# Neural-network predictions for materials that may not exist

Formula & Space group & Theory & ⟨ε$_2$^inter⟩ (800–2500 nm) \\
\hline
Mg$_2$NbBi & P4/mmm & ML-DFT-r2SCAN & 18.9 \\
CaHfNi$_4$Si$_4$ & P4/mmm & ML-DFT-r2SCAN & 32.1 \\
Mg$_2$Ni$_5$B & I4mm & ML-DFT-r2SCAN & 47.4 \\
Y$_3$AgAu & Cmcm & ML-DFT-r2SCAN & 36.2 \\
NbFe$_4$Ge & F$\bar{4}$3m & ML-DFT-r2SCAN & 49.0 \\
VPd2Ni8 & C2/m & ML-DFT-r2SCAN & 79.0 \\
ScTaIr2 & P4/mmm, No. 123 & ML-DFT-r2SCAN & 19.4 \\
CaIr$_2$TaGe & C2/m & ML-DFT-r2SCAN & 24.6 \\
Y3Au2Ni2 & C2/m & ML-DFT-r2SCAN & 38.7 \\
Hf$_5$ZnIr$_2$ & F222 & ML-DFT-r2SCAN & 51.7 \\
SrSc2Si2 & I4/mmm & ML-DFT-r2SCAN & 12.9 \\
HfPt2Zn2Ga2 & R-3m & ML-DFT-r2SCAN & 25.8 \\
La$_6$Mn$_3$Cu$_4$Te$_4$PC$_2$ & R$\bar{3}$m & ML-DFT-r2SCAN & 14.1 \\
PaFe$_3$ & Pm$\bar{3}$m & ML-DFT-r2SCAN & 31.8 \\
Y$_4$Pd$_2$CN & P$\bar{3}$m1 & ML-DFT-r2SCAN & 15.6 \\
MnPdV & P$\bar{6}$2m & ML-DFT-r2SCAN & 39.8 \\
ordered Mg$_{0.25}$Zn$_{2.75}$Ni$_2$Ge & P1 & ML-DFT-r2SCAN & 42.3 \\
Ti$_4$SiCo$_3$ & P4/mmm & ML-DFT-r2SCAN & 27.0 \\
SrYSi$_2$Rh$_4$ & Cmcm & ML-DFT-r2SCAN & 33.4 \\
ordered SrGa$_{1.5}$Al$_{1.5}$ & R$\bar{3}$m & ML-DFT-r2SCAN & 36.4 \\
Sc$_2$MnPt$_2$In$_3$ & Amm2 & ML-DFT-r2SCAN & 42.2 \\
Ca$_2$Rh$_4$GaCr$_3$ & P$\bar{4}$m2 & ML-DFT-r2SCAN & 44.1 \\
Cd4Sn2B4Ir5Pt5 & P4/mbm & ML-DFT-r2SCAN & 34.1 \\
MnCo3Ga2 & P-3m1 & ML-DFT-r2SCAN & 28.1 \\
La$_2$PdGe & Amm2 & ML-DFT-r2SCAN & 31.1 \\
YAuAl$_2$ & Cmcm & ML-DFT-r2SCAN & 24.5 \\
PtO$_3$ & R$\bar{3}$m & ML-DFT-r2SCAN & 16.0 \\
Ca$_3$MgFe$_2$Ni$_3$ & C2/m & ML-DFT-r2SCAN & 35.5 \\
Ti$_4$C$_3$Sb & R$\bar{3}$m & ML-DFT-r2SCAN & 40.4 \\
Mn$_2$PtN & P6$_3$/mmc & ML-DFT-r2SCAN & 42.4 \\
AgSiTe$_2$ & Pmmm & ML-r2SCAN+rVV10 & 6.4 \\
Y$_4$TiB$_4$C$_{10}$ & I4/mmm & ML-DFT-r2SCAN & 19.9 \\